Estimated by a model fitted to DFT

Formula; Method; Remark; Ideal work of separation [J/m^2]
hexagonal SrAg5(0001) deposited on hexagonal Nd(0001); surrogate r2SCAN+rVV10; -; 2.01
cubic InTe(100) deposited on hexagonal Zr(0001); surrogate r2SCAN+rVV10; -; 2.38
Pm-3n Mo3Ge(100) on P4/nmm ZrS(001); surrogate r2SCAN+rVV10; -; 2.03
C2/m As2Te3(100) on P4/nmm LaCuOSe(101); surrogate r2SCAN+rVV10; -; 0.63
cubic Pd(100) deposited on orthorhombic BaTiO3(010); surrogate r2SCAN+rVV10; this method failed a lab check: work of separation; 1.28
Fm-3m Rh(110) on Pnma Ru4Si3(001); surrogate r2SCAN+rVV10; -; 4.43
hexagonal Ru(10-11) deposited on monoclinic Cu6Sn5(110); surrogate r2SCAN+rVV10; -; 3.39
Fd-3m HfW2(110) on I4/mcm W2B(101); surrogate r2SCAN+rVV10; -; 6.98
Pb(001) deposited on Hf-ended orthorhombic perovskite-structured SrHfO3(101); surrogate r2SCAN+rVV10; this method failed a lab check: a work of adhesion's change between two substrates; 0.66
cubic ThRh3(111) deposited on orthorhombic Si2N2O(010); surrogate r2SCAN+rVV10; this method failed a lab check: work of separation; 2.76
cubic Ni(111) deposited on cubic Pd(110); surrogate r2SCAN+rVV10; -; 3.48
SnSe(100) (Pnma) deposited on rhombohedral CuGaO2(01-12); surrogate r2SCAN+rVV10; -; 0.51
orthorhombic Sr3Sn2O7(100) deposited on cubic RuSe2(100); surrogate r2SCAN+rVV10; -; 0.77
hexagonal Cr2AlC(0001) deposited on tetragonal Na2HgO2(001); surrogate r2SCAN+rVV10; this method failed a lab check: work of separation; 0.64
RuAl(110) deposited on ruthenium diboride-structured RuB2(110); surrogate r2SCAN+rVV10; this method has passed no lab check, and failed one on pairs that react; 4.26
hexagonal YCu5(10-10) deposited on hexagonal NbGe2(10-10); surrogate r2SCAN+rVV10; -; 2.86
orthorhombic NiSi(001) deposited on orthorhombic FeP2(010); surrogate r2SCAN+rVV10; this method failed a lab check: work of separation; 3
hexagonal Hf2S(10-12) deposited on orthorhombic Nb5B6(010); surrogate r2SCAN+rVV10; -; 4.53
Pnma SrHfO3(001) on R-3m Ba3V2O8(01-12); surrogate r2SCAN+rVV10; -; 1.24
hexagonal Tm(0001) deposited on hexagonal Nb2AlC(10-10); surrogate r2SCAN+rVV10; -; 2.83
hexagonal Ti2InN(10-10) deposited on tetragonal TiH2(112); surrogate r2SCAN+rVV10; -; 1.4
orthorhombic YSi(001) deposited on cubic SrF2(110); surrogate r2SCAN+rVV10; this method failed a lab check: work of separation; 0.92
hexagonal Mg(10-10) deposited on cubic Pt(111); surrogate r2SCAN+rVV10; -; 3.74
cubic PbSe(111) deposited on cubic Cs2PtCl6(111); surrogate r2SCAN+rVV10; -; 0.25
Ru(0001) deposited on anti-rutile-structured Ti2N(111); surrogate r2SCAN+rVV10; this method has passed no lab check, and failed one on pairs that react; 4.02
rhombohedral Bi2Te3(0001) deposited on orthorhombic Ge2ON2(110); surrogate r2SCAN+rVV10; -; 0.45
Im-3m V(100) on P63/mmc Mg(0001); surrogate r2SCAN+rVV10; -; 2.3
Pm-3m VTc(110) on P3221 SiO2(10-11); surrogate r2SCAN+rVV10; this method failed a lab check: work of separation; 2.56
orthorhombic CaZrO3(010) deposited on cubic RbH(110); surrogate r2SCAN+rVV10; -; 1.31
cubic BaNbO3(110) deposited on rhombohedral AlF3(10-14); surrogate r2SCAN+rVV10; this method failed a lab check: work of separation; 1.52
orthorhombic Cu3Ge(100) deposited on cubic ZrB12(111); surrogate r2SCAN+rVV10; -; 3.33
Ibam SiS2(010) on R-3m Bi2Te3(0001); surrogate r2SCAN+rVV10; -; 0.2